Estimates for ideal, clean interfaces

When a film of Zr₂InN(0001) (P6₃/mmc) on LaCd(110) (Pm-3m) is calculated with ML-estimated r²SCAN+rVV10, the work of separation is 2.46 J/m².
When a film of ZrGe₂(021) (Cmcm) on Ti₈Se₃(001) (C2/m) is calculated with ML-estimated r²SCAN+rVV10, the work of separation is 2.53 J/m².
We ran ML-estimated r²SCAN+rVV10 on a film of ScSi(010) (Cmcm) on Nb(111) (Im-3m) and found that its work of separation is 3.04 J/m².
When a film of YRh₂(111) (Fd-3m) on Ni₃C(10-14) (R-3c) is calculated with ML-estimated r²SCAN+rVV10, the work of separation is 4.07 J/m².
When a film of Sr(10-10) (P6₃/mmc) on NdGa₂(0001) (P6/mmm) is calculated with ML-estimated r²SCAN+rVV10, the work of separation is 1.91 J/m².
We ran ML-estimated r²SCAN+rVV10 on a film of IrGe(011) (Pnma) on PbClF(001) (P4/nmm) (remark: this method failed a lab check: work of separation) and found that its work of separation is 0.37 J/m².
When Ca(001) deposited on PdSi(111) (MnP type) is calculated with ML-estimated r²SCAN+rVV10 (remark: this method has passed no lab check, and failed one on pairs that react), the work of separation is 2.25 J/m².
When a film of Ti(10-10) (P6₃/mmc) on TiB(101) (Pnma) is calculated with ML-estimated r²SCAN+rVV10, the work of separation is 5.37 J/m².
We ran ML-estimated r²SCAN+rVV10 on AgMg(110) on V2C(110) (ζ-Fe2N structure) (remark: this method has passed no lab check, and failed one on pairs that react) and found that its work of separation is 2.63 J/m².
When a film of HoMg(100) (Pm-3m) on TaB₂(0001) (P6/mmm) is calculated with ML-estimated r²SCAN+rVV10, the work of separation is 4.02 J/m².
We ran ML-estimated r²SCAN+rVV10 on Cmcm LaRh(010) on Pm-3n V3Si(110) and found that its work of separation is 2.62 J/m².
We ran ML-estimated r²SCAN+rVV10 on a film of HfW₂(110) (Fd-3m) on LuNiSb(110) (F-43m) (remark: this method failed a lab check: work of separation) and found that its work of separation is 3.4 J/m².
When a film of PdCu₃(110) (Pm-3m) on TiIr₃(100) (Pm-3m) is calculated with ML-estimated r²SCAN+rVV10, the work of separation is 4.52 J/m².
When a film of ScSi(001) (Cmcm) on GdTaO₄(010) (P2/c) is calculated with ML-estimated r²SCAN+rVV10 (remark: this method failed a lab check: work of separation), the work of separation is 1.28 J/m².
We ran ML-estimated r²SCAN+rVV10 on a film of TiGe₂(111) (Fddd) on AgCuS(010) (Cmcm) (remark: this method failed a lab check: work of separation) and found that its work of separation is 1.21 J/m².
When a film of ZrSi(010) (Cmcm) on K₃OI(100) (Pm-3m) is calculated with ML-estimated r²SCAN+rVV10 (remark: this method failed a lab check: work of separation), the work of separation is 1.36 J/m².
We ran ML-estimated r²SCAN+rVV10 on a film of PdCoO₂(0001) (R-3m) on Pd₂Ge(11-21) (P-62m) and found that its work of separation is 4.12 J/m².
When a film of TiSi₂(010) (Fddd) on MgF₂(101) (P4₂/mnm) is calculated with ML-estimated r²SCAN+rVV10 (remark: this method failed a lab check: work of separation), the work of separation is 0.47 J/m².
When Bi(0001) deposited on VN(110) (rock salt type) is calculated with ML-estimated r²SCAN+rVV10 (remark: this method has passed no lab check, and failed one on pairs that react), the work of separation is 1.27 J/m².
We ran ML-estimated r²SCAN+rVV10 on a film of W(110) (Im-3m) on LiTl(111) (Pm-3m) and found that its work of separation is 2.42 J/m².
When a film of CoAl(110) (Pm-3m) on Nb₂₁S₈(110) (I4/m) is calculated with ML-estimated r²SCAN+rVV10, the work of separation is 3.73 J/m².
We ran ML-estimated r²SCAN+rVV10 on a film of Ru(0001) (P6₃/mmc) on HoHg(111) (Pm-3m) and found that its work of separation is 3.3 J/m².
We ran ML-estimated r²SCAN+rVV10 on a film of Zr₅Te₆(11-20) (P-3m1) on YbSi₂(11-20) (P6/mmm) and found that its work of separation is 1.41 J/m².
We ran ML-estimated r²SCAN+rVV10 on a film of Sr₃SnO(110) (Pm-3m) on GeTe(110) (Fm-3m) (remark: this method failed a lab check: work of separation) and found that its work of separation is 1.16 J/m².